Surrogate-model predictions for known or invented materials (not simulated directly)

When the MoIr/GaSb (001) metal-semiconductor junction is calculated with ML-r2SCAN, the interfacial energy per unit area (γ_int) is 1.05 J/m^2.
We ran ML-HSE06 on TlMg2H8 [C2/m] and found that its predicted band gap is 2.53 eV.
When 2L-V2Te2O7F2 is calculated with ML-r2SCAN+rVV10 (remark: this method failed a lab check), the work of separation is 0.795 J/m^2.
We ran ML-r2SCAN+rVV10 on Sn4Te5As3P [C2/m] and found that its formation energy from the elements is -0.06 eV/atom.